1. crystalline Zr<sub>3</sub>Mo in contact with a-HfSiO<sub>4</sub>, with 4.5 interfacial O atoms per nm²: ML-r2SCAN meta-GGA (remark: a learned potential made the glass; this method failed a lab check) effective work function (EWF) 3.9 eV
2. Er<sub>5</sub>Ga<sub>3</sub>/boron arsenide (001): ML-r2SCAN meta-GGA areal energy density of the interface -0.6 J/m^2
3. MgNi<sub>3</sub>Ge<sub>2</sub> [P6/mmm]: ML-GGA-PBEsol predicted band gap 0.0 eV
4. Sc<sub>5</sub>Sn<sub>3</sub>/cadmium sulfide (0001): ML-r2SCAN meta-GGA areal energy density of the interface -1.8 J/m^2